Task: estimate the ML-r2SCAN+rVV10 result for the Os(0001)–W-ended WC(0001) interface (remark: this method failed a lab check).
Answer: W$_{sep}$ 6.24 J/m^2

Task: estimate the ML-r2SCAN+rVV10 result for As$_{31}$S$_{49}$Si$_{20}$ glass (remark: a learned potential made the glass).
Answer: elastic modulus (E) 14.9 GPa

Q: What does ML-DFT (r2SCAN) give for the (0001) surface plane of Pb$_{3}$Zr$_{6}$C$_{4}$ (#187)?
A: The surface energy σ is 0.22 J/m^2.

Q: What does an ML model of the study of adsorption in HSE06+D4 (starting from r2SCAN's structures) give for the (001) surface plane of Cu$_{2}$LiPS$_{4}$ (#121)?
A: The adsorption energy of hydrogen from HSE06 with the D4 dispersion correction is 0.96 eV.

Task: estimate the ML-DFT (r2SCAN) result for IrZr$_{5}$ (#12).
Answer: K$_{0}$ 110 GPa

Task: estimate the ML-r2SCAN with hybrid band edges result for amorphous B$_{0.5}$Si$_{0.5}$O$_{0.7}$N$_{0.7}$/GaN (remark: a learned potential made the glass; this method failed a lab check).
Answer: conduction band offset (B$_{0.5}$Si$_{0.5}$O$_{0.7}$N$_{0.7}$ relative to GaN) 3.64 eV

Task: estimate the ML-hybrid DFT (HSE06) result for a Si-on-Cu antisite defect in GaCuSiSe$_{4}$ (#82) (remark: further charges may be stable).
Answer: (0/-) thermodynamic transition level above the valence band edge 2.08 eV

Q: What does ML-DD-r2SCANH with spin-orbit coupling give for RbNaAc2N4H4 (Cm)?
A: The predicted E$_{g}$ is 3.33 eV.

Q: What does ML-DFT (r2SCAN) give for a neutral vacancy on the lead sublattice in PbN2Br2 (C2/m) (Pb-rich conditions)?
A: The formation energy E$_{f}$ is 3.66 eV.

Task: estimate the ML-DFT (r2SCAN) result for Rh$_{2}$Cr$_{2}$N (#123).
Answer: formation energy per atom -0.29 eV per atom

Task: estimate the ML-GW (G0W0 from HSE06) result for LiZnF$_{7}$ (#4).
Answer: predicted E$_{g}$ 6.37 eV

Q: What does ML-DFT (r2SCAN) give for Ni12PdSi3 (P4/mmm)?
A: The predicted E$_{g}$ is 0.00 eV.